Approximate values from a learned model (not simulated directly).

Mg₂SeS (space group R3m); ML-hybrid DFT (HSE06); estimated band gap: 3.71 eV
CaSrTe₂O₈ (space group P1̄); ML-hybrid DFT (HSE06); estimated band gap: 3.89 eV